Machine-learning estimates, not calculations

ML-HSE06 run on 4H-SiC (space group P63mc), single C atom replacing Si and Pd occupying one Si site side by side finished: stabilization energy of the pair in C_Si(0) + Pd_Si(0) → C_Si–Pd_Si(0) = 0.38 eV
ML-estimated HSE06 run on h-BN, nearest-neighbor pair of F at a N site and a C_N substitution finished: binding energy, neutral complex from neutral partners = 2.53 eV